Machine-learning estimates for materials that may not exist.

Formula, Symmetry, System, Method, Remark, Result
TlKCS3, Cc, B_C defect, "an ML model of the study of a defect (r2SCAN+rVV10, against HSE06's band edges, with one trapped carrier's self-interaction removed)", further charges may be stable, ΔHf of the defect at EF = E_VBM + Eg/2 in its most favorable growth limit -0.02 eV
Pb6Be10Ba9O35, R3m, -, ML-r2SCAN+U, -, ΔHf -2.31 eV atom⁻¹